* NiTi gate on a-ZrO2: ML-DFT (r2SCAN) (remark: a learned potential made the glass) unrelaxed work of separation 3.72 J/m²